Estimates, from a fitted model

For each compound: ML-estimated longitudinal acoustic velocity [mm/μs]; ML-estimated formation enthalpy [eV/atom]
Mg3Al2Ge3O12 is 7.9 -2.75
HfFeSb is 4.45 -0.50
As<sub>2</sub>Se<sub>2</sub>O<sub>3</sub> is 2.85 -0.82
Ca<sub>2</sub>Au is 3.20 -0.60
ZrNb<sub>2</sub> is 4.58 -0.05
YBiAl is 3.91 -0.67
RbCrS<sub>2</sub> is 5.1 -1.16
MnFe<sub>2</sub>P<sub>4</sub> is 7.3 -0.46
MnTa<sub>4</sub>O<sub>8</sub> is 5.4 -2.65
La<sub>0.89</sub>Fe<sub>4</sub>Sb<sub>10.818</sub>Ge<sub>1.202</sub> is 4.49 -0.23
Nb<sub>5</sub>Cu<sub>3</sub> is 5.3 0.01
Tm<sub>2</sub>Ni<sub>12</sub>As<sub>7</sub> (space group P6<sub>3</sub>/m, no. 176) is 5.1 -0.56
Bi<sub>3</sub>Ga<sub>5</sub>O<sub>12</sub> is 4.85 -1.83
Tb<sub>0.75</sub>Pr<sub>0.25</sub> is 2.85 -0.06
Sr<sub>5</sub>Zn<sub>4</sub>Ag<sub>3</sub>As<sub>7</sub> is 4.20 -0.80
Dy<sub>2</sub>Ru<sub>2</sub>O<sub>7</sub> is 6.3 -2.50
FePtSi is 4.80 -0.49
Rb3P7 is 2.89 -0.46
F is 2.49 -0.22
Sr<sub>0.92</sub>Ni<sub>4</sub>N<sub>3.6</sub>Si<sub>8.4</sub> is 7.5 -0.45
HfNi<sub>4</sub>As<sub>2</sub> (space group P4<sub>2</sub>/mnm, no. 136) is 5.0 -0.56
GdMgZn<sub>2</sub>Ni<sub>2</sub> is 4.45 -0.36
Ba<sub>3</sub>P<sub>2</sub>S<sub>8</sub> is 4.09 -1.53
Al<sub>4</sub>Ir<sub>5</sub>Pd is 5.3 -0.80
CaS4Te is 3.94 -0.78
Lu0.04Ce0.96Mn2Si2 is 5.8 -0.59
Si0.01Ge0.99 is 5.1 -0.03
Cu<sub>0.67</sub>Ag<sub>0.33</sub>InTe<sub>2</sub> is 3.41 -0.31
Cu<sub>2.86</sub>Ag<sub>0.14</sub>SbS<sub>4</sub> is 4.73 -0.29
AsSn<sub>4</sub>S<sub>8</sub> is 3.53 -0.44
NaAlGe2O6 is 6.9 -2.42
Cd<sub>4.95</sub>Lu<sub>8.05</sub>Pd is 3.36 -0.40